Estimated by a model fitted to DFT

With ML-predicted HSE06, we obtain for substitutional Cd on the Si sublattice diffusing with a Si vacancy with charge +2 in 4H-SiC a diffusion barrier of 4.5 eV.